Estimates for ideal, clean interfaces

Q: What does surrogate r2SCAN+rVV10 give for the NbSe3 (001) (P2_1/m)/V2GaC (0001) (P6_3/mmc) interface?
A: The work of separation is 3.27 J/m^2.

Task: estimate the surrogate r2SCAN+rVV10 result for a Na (110)/Sn-terminated SrSnO3 (010) stack (remark: this method failed a lab check: a work of adhesion's change between two substrates).
Answer: work of separation 1.83 J/m^2

Q: What does surrogate r2SCAN+rVV10 give for the TaSe3 (10-2) (P2_1/m)/Ta3Al2C (110) (P4_132) interface?
A: The work of separation is 1.87 J/m^2.

Task: estimate the surrogate r2SCAN+rVV10 result for the LaZn (110) (Pm-3m)/Hf3Ge (100) (P4_2/n) interface.
Answer: work of separation 2.68 J/m^2

Q: What does surrogate r2SCAN+rVV10 give for the Ta2GaC (0001) (P6_3/mmc)/Pb (100) (Fm-3m) interface?
A: The work of separation is 2.56 J/m^2.

Q: What does surrogate r2SCAN+rVV10 give for I41/amd LuVO4(100) on Fm-3m GeTe(111)?
A: The work of separation is 0.38 J/m^2.

Q: What does surrogate r2SCAN+rVV10 give for the TbHg (100) (Pm-3m)/CuAlTe2 (001) (I-42d) interface (remark: this method failed a lab check: work of separation)?
A: The work of separation is 2.06 J/m^2.

Task: estimate the surrogate r2SCAN+rVV10 result for the NiGe (101) (Pnma)/VB (010) (Cmcm) interface.
Answer: work of separation 4.37 J/m^2

Q: What does surrogate r2SCAN+rVV10 give for Pm-3m VRh3(100) on F-43m NbRuSb(100) (remark: this method failed a lab check: work of separation)?
A: The work of separation is 3.89 J/m^2.

Task: estimate the surrogate r2SCAN+rVV10 result for P4/mcc NbTe4(100) on F-43m BAs(100) (remark: this method failed a lab check: work of separation).
Answer: work of separation 0.81 J/m^2

Task: estimate the surrogate r2SCAN+rVV10 result for the BaSb2O6 (11-20) (P-31m)/BaGeO3 (001) (P2_12_12_1) interface.
Answer: work of separation 1.06 J/m^2

Q: What does surrogate r2SCAN+rVV10 give for the BN (0001) (P6_3/mmc)/PdP2O6 (010) (Pmna) interface?
A: The work of separation is 0.31 J/m^2.